Neural-network predictions for possibly hypothetical materials (not simulated directly).

When rhombohedral RbH$_{2}$PO$_{4}$ (rubidium dihydrogen orthophosphate) (space group R$\bar{3}$m) is calculated with ML-r2SCANh, the formation energy is -1.94 eV per atom.